Compound & Symmetry & Method & Compression modulus [GPa] \\
\hline
TiTaW2C4 & P-3m1 & ML-r2SCAN & 348 \\